# A fitted model's guesses for materials that may not exist (not first-principles results)

When Y2Cu12P7 (P-6) is calculated with ML-r2SCAN, the transverse sound speed is 2.78 km/s. We ran ML-r2SCAN on MnAl7Fe15Si19 (Pna2_1) and found that its transverse sound speed is 4.94 km/s. When Mg2Ge2As3P (Pc) is calculated with ML-r2SCAN, the transverse sound speed is 2.82 km/s. When C6H4MoN6O8Mg2 (I-42m) is calculated with ML-r²SCAN+rVV10, the transverse sound speed is 2.20 km/s. When Ti2InFe7Ir10 (P4/mmm) is calculated with ML-r2SCAN, the transverse sound speed is 2.71 km/s. We ran ML-r²SCAN+rVV10 on Ba2CuSi3 (P6/mmm) and found that its transverse sound speed is 3.14 km/s. We ran ML-r2SCAN on TiMn4Ga (C2/m) and found that its transverse sound speed is 3.09 km/s. When Sr3ScZn (C2/m) is calculated with ML-r2SCAN, the transverse sound speed is 1.83 km/s. When C8H11NO7 (P-1) is calculated with ML-r²SCAN+rVV10, the transverse sound speed is 2.41 km/s. When Ba3AgRu2O9 (P-3m1) is calculated with ML-r2SCAN, the transverse sound speed is 2.65 km/s. We ran ML-r2SCAN on Eu2Ag6Al3 (R-3c) and found that its transverse sound speed is 1.93 km/s. We ran ML-r2SCAN on Bi4Se2S (Cmmm) and found that its transverse sound speed is 1.38 km/s. When Ba2MgO3 (Pnma) is calculated with ML-r²SCAN+rVV10, the transverse sound speed is 2.69 km/s. We ran ML-r²SCAN+rVV10 on B10Te3 (R-3m) and found that its transverse sound speed is 3.43 km/s. We ran ML-r2SCAN on MgZrIrGa (P-3m1) and found that its transverse sound speed is 2.32 km/s. When SrIrIn2 (Cmcm) is calculated with ML-r2SCAN, the transverse sound speed is 1.82 km/s. When PdPt3S8 (R-3m) is calculated with ML-r²SCAN+rVV10, the transverse sound speed is 1.94 km/s. We ran ML-r2SCAN on Ti5Nb5Mo2 (C2/m) and found that its transverse sound speed is 2.29 km/s. When Ca2CoSn2 (C2/m) is calculated with ML-r2SCAN, the transverse sound speed is 2.54 km/s. We ran ML-r2SCAN on Ti3HHf8 (P3m1) and found that its transverse sound speed is 2.28 km/s. We ran ML-r2SCAN on Li2TiGeO5 (P4/nmm) and found that its transverse sound speed is 3.99 km/s. We ran ML-r²SCAN+rVV10 on Bi4TeH2S6O10 (P1) and found that its transverse sound speed is 1.76 km/s. When ordered Mg0.5Zn0.5Al3 (Amm2) is calculated with ML-r2SCAN, the transverse sound speed is 3.32 km/s. We ran ML-r²SCAN+rVV10 on CuTiSe2 (R3m) and found that its transverse sound speed is 2.50 km/s.